Surrogate-model predictions

[ML-r2SCAN] ZrO2 (P21/c), interstitial W diffusion, monoclinic, charge +4: migration barrier = 2.48 eV
[ML-estimated r2SCAN] fluorite CaF2, N_F–V_F complex, q = -1: energy barrier for diffusion (excluding formation) = 1.43 eV